Estimates for ideal, clean interfaces

crystal, functional, remark, result
TaO₂ (100) (P4₂/mnm) with an As (0001) (R3̄m) overlayer, ML-r2SCAN+rVV10, -, ideal work of separation (W_sep) 0.28 J m-2
V (111) (Im3̄m) with a V₃B₄ (001) (Immm) overlayer, ML-r2SCAN+rVV10, -, ideal work of separation (W_sep) 5.89 J m-2
ErMg (110) (Pm3̄m) with a TiAl₃ (112) (I4/mmm) overlayer, ML-r2SCAN+rVV10, -, ideal work of separation (W_sep) 2.42 J m-2
Pm-3m TiTc(111) on F-43m GaP(111)B, ML-r2SCAN+rVV10, this method failed a lab check: work of separation, ideal work of separation (W_sep) 4.26 J m-2
La₂O₂Te (101) (I4/mmm) with a BaCu₂S₂ (101) (Pnma) overlayer, ML-r2SCAN+rVV10, -, ideal work of separation (W_sep) 0.88 J m-2
I4/mmm SrO2(001) on I4/mmm Sr4As2O(001), ML-r2SCAN+rVV10, -, ideal work of separation (W_sep) 0.64 J m-2
Ce (111)–Al-terminated Ti₂AlC (0001) interface, ML-r2SCAN+rVV10, "this method has passed no lab check, and failed one on pairs that react", separation work 2.52 J m-2
MoS₂ (0001) (P6₃/mmc) with a Sr₄As₂O (101) (I4/mmm) overlayer, ML-r2SCAN+rVV10, -, ideal work of separation (W_sep) 0.67 J m-2